Estimated by a model fitted to DFT

With surrogate r²SCAN+rVV10, we obtain for CaCu5-type ThIr5(10-10) on top of tetragonal TiH2(101) a work of separation of 3.31 J/m².
Calculations on hexagonal WC(11-20) on top of zinc-blende AlSb(111)B with surrogate r²SCAN+rVV10 (remark: this method failed a lab check: work of separation) yield a work of separation of 2.04 J/m².
With surrogate r²SCAN+rVV10, we obtain for WC-type ZrTe(10-10) on top of pyroxene-type BiGaO3(001) (remark: this method failed a lab check: work of separation) a work of separation of 0.29 J/m².
With surrogate r²SCAN+rVV10, we obtain for Fm-3m Ir(110) on Pnma LaGaO3(110) (remark: this method failed a lab check: work of separation) a work of separation of 1.66 J/m².